Values estimated by a neural network for known or invented materials (not calculations):

When a-Fe0.8Pt0.12B0.08 is calculated with ML-DFT (r2SCAN) (remark: a learned potential made the glass), the energy of formation is 0.0 eV atom⁻¹. When melt-quenched amorphous Ge0.38Zn0.34W0.24Al0.04O1.88 is calculated with ML-r2SCAN+rVV10 (remark: a learned potential made the glass), the E is 56 GPa. We ran ML-r2SCAN+U+rVV10 and HSE06 on CsFeBr4 (space group Pnna) and found that its ion-clamped dielectric constant is 3.2. We ran ML-r2SCAN+rVV10 on the (100) surface of Ba3Th2S7 (space group I4/mmm) (from the bulk band edges) and found that its valence band maximum below the vacuum level is 5.1 eV. When the NaCl(110)/B6O(01-12) interface is calculated with ML-r2SCAN+rVV10 with HSE06 band edges, the VBO (NaCl relative to B6O) is -3.5 eV. We ran ML-DFT (r2SCAN) on a neutral vacant chlorine site (VCl) in NdBi3O4Cl4 (space group Pmm2) (Cl-rich) and found that its formation energy is 3.5 eV. When SiO2/HfO2 (amorphous, oxide dipole layer with Pr/Zr = 75/25) is calculated with ML-DFT (r2SCAN) (remark: a learned potential made the glass; this method failed a lab check; the HfO2 is largely crystalline), the change in threshold voltage is -0.49 V. When the (110) surface of La2Sn3Bi3 (space group Pmmm) is calculated with ML-r2SCAN+rVV10, the work function φ is 3.9 eV. We ran ML-DFT (r2SCAN) on Co2Si/H-terminated diamond(001) and found that its interface energy E_int is 2.4 J/m². We ran ML-DFT (r2SCAN) on Rb2BiGaSe4 (space group R-3m) and found that its ε(0) is 23. When melt-quenched amorphous Se0.68S0.25As0.07 is calculated with an ML model of a learned potential, the ρ_mass is 3.6 g/cc. When the Ge2As2Te5(0001)/InPO4(011) interface is calculated with ML-r2SCAN+rVV10 with HSE06 band edges, the VBO (Ge2As2Te5 relative to InPO4) is 3.2 eV.